Surrogate-model predictions

At the ML-predicted HSE06 level, the Sr_Hf-Be_i pair in polar orthorhombic HfO2 shows a binding energy of the +2 complex of 0.35 eV.